# Output of a DFT surrogate for possibly hypothetical materials (not simulated directly)

At the ML-r2SCAN with HSE06 band edges level, the PdCoO2/AlN(000-1) metal-semiconductor junction (remark: this method failed a lab check) shows an E_c − E_F at the interface of 4.18 eV.

At the ML-r2SCAN with HSE06 band edges level, the NbAu2/Si(100) metal-semiconductor junction, with N segregation (remark: this method failed a lab check) shows an E_c − E_F at the interface of 0.55 eV.

According to ML-r2SCAN with HSE06 band edges, the Ti2Cu3/Si(111) metal-semiconductor junction, with P segregation (remark: this method failed a lab check) has an E_c − E_F at the interface of 0.37 eV.

According to ML-r2SCAN with HSE06 band edges, the Au2Ga/Si(110) metal-semiconductor junction, with Ir segregation (remark: this method failed a lab check) has an E_c − E_F at the interface of 0.74 eV.

According to ML-r2SCAN with HSE06 band edges, the Zr3In/3C-SiC(110) metal-semiconductor junction (remark: this method failed a lab check) has an E_c − E_F at the interface of 0.43 eV.

At the ML-r2SCAN with HSE06 band edges level, the ZrPt3/O-terminated diamond(100) metal-semiconductor junction (remark: this method failed a lab check) shows an E_c − E_F at the interface of 3.39 eV.

At the ML-r2SCAN with HSE06 band edges level, the FeB4/α-Ga2O3(0001) metal-semiconductor junction (remark: this method failed a lab check) shows an E_c − E_F at the interface of 0.42 eV.

At the ML-r2SCAN with HSE06 band edges level, ScRh on Ge(110) (remark: this method failed a lab check) shows an E_c − E_F at the interface of 0.41 eV.

At the ML-r2SCAN with HSE06 band edges level, the V2B3/AlN(000-1) metal-semiconductor junction (remark: this method failed a lab check) shows an E_c − E_F at the interface of 2.41 eV.

At the ML-r2SCAN with HSE06 band edges level, the Ru2B3/Si(111) metal-semiconductor junction (remark: this method failed a lab check) shows an E_c − E_F at the interface of 0.56 eV.

At the ML-r2SCAN with HSE06 band edges level, the ZrCu5/AlGaN2(0001) metal-semiconductor junction (remark: this method failed a lab check) shows an E_c − E_F at the interface of 1.52 eV.

At the ML-r2SCAN with HSE06 band edges level, the BaGe/GaN(0001) metal-semiconductor junction (remark: this method failed a lab check) shows an E_c − E_F at the interface of 0.37 eV.